{"compound": "triclinic ordered Hf0.25Zr0.75O2", "space_group": "P1, no. 1", "system": "oxygen-site nitrogen (N(O)), at the chemical potential limit most favorable to the defect", "method": "ML-r2SCAN with HSE06 band edges", "remark": "further charges may be stable", "defect formation energy at mid-gap [eV]": 1.37}